Machine-learning estimates, not calculations

* hexagonal Mg(0001) grown on orthorhombic Fe$_3$C(110): ML-predicted r2SCAN+rVV10 work of separation 2.04 J/m²
* I4/mcm Zr2Si(101) on Fd-3m Si(110): ML-predicted r2SCAN+rVV10 (remark: this method failed a lab check: work of separation) work of separation 2.91 J/m²
* cubic FeCo(110) grown on L12 TmIn$_3$(110): ML-predicted r2SCAN+rVV10 work of separation 2.63 J/m²
* cubic TiRu(100) grown on monoclinic Nb$_6$C$_5$(021): ML-predicted r2SCAN+rVV10 work of separation 3.92 J/m²
* cubic Li$_2$S(110) grown on cubic spinel ZnAl$_2$S$_4$(110): ML-predicted r2SCAN+rVV10 work of separation 0.59 J/m²
* Na(110) bonded to thortveitite-structured Sc$_2$Si$_2$O$_7$(110): ML-predicted r2SCAN+rVV10 (remark: this method failed a lab check: a work of adhesion's change between two substrates) work of separation 0.53 J/m²
* orthorhombic Ti$_3$B$_4$(001) grown on zinc-blende BN(110): ML-predicted r2SCAN+rVV10 (remark: this method failed a lab check: work of separation) work of separation 2.45 J/m²
* monoclinic MoTe$_2$(001) grown on trigonal SrZn$_2$P$_2$(0001): ML-predicted r2SCAN+rVV10 (remark: this method failed a lab check: work of separation) work of separation 0.4 J/m²
* tetragonal MoO$_2$(100) grown on monoclinic Nb$_6$C$_5$(021): ML-predicted r2SCAN+rVV10 work of separation 2.26 J/m²
* orthorhombic Fe$_3$C(010) grown on hexagonal Hf$_2$S(0001): ML-predicted r2SCAN+rVV10 work of separation 3.86 J/m²
* Sr(001) bonded to Ca-terminated orthorhombic perovskite-structured CaZrO$_3$(010): ML-predicted r2SCAN+rVV10 (remark: this method failed a lab check: a work of adhesion's change between two substrates) work of separation 0.87 J/m²
* hexagonal BaAg$_5$(0001) grown on cubic SrZrO$_3$(100): ML-predicted r2SCAN+rVV10 (remark: this method failed a lab check: work of separation) work of separation 1.02 J/m²